Throughout this document, values are a machine-learned model's estimates of what the named functional would produce, not calculations or measurements. Some random noise has been added.

The segregation energy (energy change on moving the dopant from inside the semiconductor to its most stable interface site) that ML-r2SCAN assigns to the Nb interstitial at the interface of Si(110) with an overlayer of Y (remark: an idealized interface) is -3.3 eV.
ML-r2SCAN dopant segregation energy for the As_Si substitutional defect at an interface site in the CaAl2/Si(111) stack (remark: an idealized interface): -0.99 eV.
In this work, the interfacial segregation energy for Te occupying one Si site at the plane of contact between NiSb and Si(001) (remark: an idealized interface) at the ML-r2SCAN level is about -2.02 eV.
With exchange and correlation described by ML-r2SCAN, the segregation energy (best interface site versus semiconductor bulk, negative values favour pile-up) for Mg on a host lattice site placed at the Er3Si5-on-Ge(110) interface (remark: an idealized interface) is -2.2 eV.
For a system consisting of interstitial Nb at the boundary between SiGe(001) and a film of Rh (remark: an idealized interface), the ML-r2SCAN dopant segregation energy is -3.3 eV.
According to ML-r2SCAN, the bulk-to-interface segregation energy for the Zn_i defect at an interface site in the LaNi3 (relaxed from COD 1539220)/Si(111) stack (remark: an idealized interface) equals about -2.01 eV.
Density functional theory with ML-r2SCAN puts the segregation energy for one Sb atom in place of a host Si atom in the interfacial region of Mo8P5/Si(111) (remark: an idealized interface) at -1.0 eV.
For the bulk-to-interface segregation energy of a substitutional C atom at the interface of Si(001) with an overlayer of TiIr3 (remark: an idealized interface), ML-r2SCAN yields about -0.51 eV.
What does ML-r2SCAN give for the segregation energy per atom (most stable interface position minus a position inside the semiconductor) of the TiB/Si(001) heterointerface hosting the B-on-Si substitution (remark: an idealized interface)? -0.84 eV.
Within the ML-r2SCAN approximation, the best-site segregation energy (interface minus semiconductor interior) for a single C interstitial at the Si(001) face beneath a layer of Ni3Sn4 (remark: an idealized interface) takes the value about -2.44 eV.
If you need the dopant segregation energy for a single Ni interstitial at the buried interface of amorphous Nb2O5-covered Si(001) (remark: an idealized interface; a learned potential made the glass), ML-r2SCAN gives -1.3 eV.
